monolayer phosphorene on IrO2(110)
functional: ML-r2SCAN+rVV10 with HSE06 band edges
remark: this method failed a lab check
n-SBH: 0.3 eV

ML SnS2 contacted by Ag(111)
functional: ML-r2SCAN+rVV10 with HSE06 band edges
remark: this method failed a lab check
n-SBH: 0.1 eV

monolayer GaTe on Ir(100)
functional: ML-r2SCAN+rVV10 with HSE06 band edges
remark: this method failed a lab check
n-SBH: 0.9 eV

ML SnSe contacted by TiN(110)
functional: ML-r2SCAN+rVV10 with HSE06 band edges
remark: this method failed a lab check
n-SBH: 0.8 eV

ML SnS2 contacted by Sb(0001)
functional: ML-r2SCAN+rVV10 with HSE06 band edges
remark: this method failed a lab check
n-SBH: 0.2 eV

ML MoS2 contacted by WSi2(110)
functional: ML-r2SCAN+rVV10 with HSE06 band edges
remark: this method failed a lab check
n-SBH: 0.5 eV

ML HfSe2 contacted by Al(110)
functional: ML-r2SCAN+rVV10 with HSE06 band edges
remark: this method failed a lab check
n-SBH: 0.2 eV

ML α-In2Se3 (tetrahedral In down) contacted by Cu(110)
functional: ML-r2SCAN+rVV10 with HSE06 band edges
remark: this method failed a lab check
n-SBH: 0.2 eV